Surrogate-model predictions

When rutile RuO$_2$(100) on top of orthorhombic Sb$_2$S$_3$(100) is calculated with surrogate r2SCAN+rVV10 (remark: this method failed a lab check: work of separation), the ideal work of separation is 0.6 J m-2.

We ran surrogate r2SCAN+rVV10 on W(110) deposited on RuO$_2$(101) (rutile type) (remark: this method has passed no lab check, and failed one on pairs that react) and found that its ideal work of separation is 4.68 J m-2.

We ran surrogate r2SCAN+rVV10 on cubic TiIr$_3$(110) on top of cubic CeO$_2$(111) (remark: this method failed a lab check: work of separation) and found that its ideal work of separation is 2.16 J m-2.

We ran surrogate r2SCAN+rVV10 on cubic DyH$_2$(111) on top of monoclinic Ba$_2$Bi$_2$O$_5$(011) (remark: this method failed a lab check: work of separation) and found that its ideal work of separation is 1.24 J m-2.